Machine-learning estimates, not calculations

Crystal; Functional; Work of separation [J/m²]
Na(110) [Im3̄m]/Pt₃Ge₂(100) [Pnma] stack; estimated r²SCAN+rVV10; 1.95